Estimates for ideal, clean interfaces

At the ML-predicted r2SCAN+rVV10 level, R-3m RbLuS2(10-14) on I4/mmm Pr2O2Te(103) shows a work of separation of 0.99 J/m². According to ML-predicted r2SCAN+rVV10, the cubic YB6(111)/cubic SrCl2(111) interface (remark: this method failed a lab check: work of separation) has a work of separation of 0.31 J/m². According to ML-predicted r2SCAN+rVV10, the D0a TaNi3(001)/tetragonal Sr4P2O(101) interface (remark: this method failed a lab check: work of separation) has a work of separation of 2.05 J/m². At the ML-predicted r2SCAN+rVV10 level, Fddd TiGe2(111) on Pm-3m TbZn(110) shows a work of separation of 2.24 J/m².